At the ML-DFT (r2SCAN) level, Na2LiTaNb2O6 in No. 160 shows an enthalpy of formation of -2.5 eV/atom.
At the ML-r2SCAN+rVV10 with HSE06 band edges level, Rh(001) deposited on ZrO2(001) (baddeleyite structure) shows an E_c − E_F at the interface of 1.8 eV.
According to ML-r2SCAN+rVV10 with HSE06 band edges, TiN(001) deposited on SnO2(100) (rutile structure) has an E_c − E_F at the interface of -0.7 eV.
According to ML-r2SCAN with HSE06 band edges, Rh2Sb in contact with Si(111) (remark: this method failed a lab check) has an E_c − E_F at the interface of 0.6 eV.
At the ML-DFT (r2SCAN) level, PdCd4Sb in No. 141 shows a G of 19 GPa.
At the ML-DFT (r2SCAN) level, the (21-31) surface of Rh4PdPt2 in R-3m shows a vacuum work function of 5.2 eV.
According to ML-DFT (r2SCAN), the (10-17) surface of Al2Zr3O2Br4 in R-3m has a vacuum work function of 3.8 eV.
At the ML-HSE06+SOC level, the InP/Cd0.0625Mg0.9375S0.8125Te0.1875 heterojunction, coherently strained to (001)-oriented InP (remark: this method failed a lab check) shows a valence band offset (InP relative to Cd0.0625Mg0.9375S0.8125Te0.1875) of 0.8 eV.
According to ML-hybrid DFT (HSE06), CuGa2SbTe2 in No. 119 has an estimated electronic band gap of 0.8 eV.
According to ML-DFT (r2SCAN), the (115) surface of La3C2 in No. 70 has a surface energy per unit area of 0.7 J/m².
At the ML-r2SCAN+rVV10 with HSE06 band edges level, V on Ta's site in LiCu2TaSe4 in Ama2 (remark: further charges may be stable) shows a (+/0) thermodynamic transition level above the valence band edge of 0.0 eV.
According to ML-r2SCAN with HSE06 band edges, MnSi in contact with AlN(000-1) (remark: this method failed a lab check) has an E_c − E_F at the interface of 2.3 eV.
According to ML-hybrid DFT (HSE06), CsRbRe2O8 in No. 166 has an estimated electronic band gap of 6.0 eV.
According to ML-DFT (r2SCAN), the (101) surface of Fe5C2P in P2 has a HCOO adsorption energy (r2SCAN) of -1.9 eV.
According to an ML model of a learned potential, Y0.5La0.42Mg0.08O1.46 glass has a density (d) of 5.2 g/cc.
According to ML-DFT (PBEsol), Hf21As8P4 in No. 2 has an electrical resistivity at 300 K of 109 micro-ohm cm.
According to ML-DFT (PBEsol), the (001) surface of Cs3Ca3Hf2Cu2Ge6Pd7 in I4/mmm has a surface energy per unit area of 0.1 J/m².
At the ML-r2SCAN+rVV10 level, the Ba2ZrO4(110)/Cu2ZnSnS4(001) interface (remark: this method failed a lab check) shows a work of separation of 1.1 J/m².
According to ML-r2SCAN with HSE06's shift, Ta0.57Zr0.36Hf0.07O2.285 glass (remark: a learned potential made the glass; this method failed a lab check) has an estimated Tauc optical gap of 4.8 eV.
According to ML-r2SCAN+rVV10, the TiW(110) [bcc (110)]/TlCl(110) interface (remark: this method failed a lab check) has a work of separation of 1.6 J/m².
At the ML-r2SCAN+rVV10 level, ScRhS2 in No. 62 shows a bulk modulus B of 116 GPa.
According to ML-r2SCAN+rVV10, Fm-3m GeTe(100) on Fm-3m CaTe(100) (remark: this method failed a lab check) has a work of separation of 0.5 J/m².
According to ML-DFT (r2SCAN), the (001) surface of KNa3Zn2Ge2 in No. 6 has a surface energy per unit area of 0.3 J/m².
At the ML-DFT (r2SCAN) level, titanium(IV) sulfite in No. 14 shows an estimated electronic band gap of 2.3 eV.
At the ML-DFT (r2SCAN) level, Pb0.6Zn0.4O glass (remark: a learned potential made the glass) shows an ε(0) of 18.
According to ML-r2SCAN, from the Fermi surface, ONiIn in No. 189 has a mean plasma energy ħω_p of 3.4 eV.
At the ML-DFT (r2SCAN) level, amorphous Fe76Mo8N8B8 (remark: a learned potential made the glass) shows a mass per unit volume of 7.7 g/cc.
At the ML-DFT (r2SCAN) level, Ga2P4Se9 in No. 2 shows a G of 9 GPa.
According to ML-r2SCAN+U and HSE06, SmMn(SeO3)2Cl in No. 2 has a high-frequency dielectric constant of 3.3.
At the ML model of a dielectric-dependent hybrid+SOC level, the β-Al0.25In0.25Ga1.5O3/β-AlGaO3 heterojunction, coherently strained to (−201)-oriented β-Al0.25In0.25Ga1.5O3 (remark: this method failed a lab check) shows a valence band offset (β-Al0.25In0.25Ga1.5O3 relative to β-AlGaO3) of 0.2 eV.
At the ML-r2SCAN+rVV10 with HSE06 band edges level, Ag(111) deposited on Cu2O(111) (cuprite structure) shows an E_c − E_F at the interface of 1.0 eV.
At the ML-DFT (r2SCAN) level, ErCu2Si2 in No. 139 shows a plasma energy of 5.0 eV.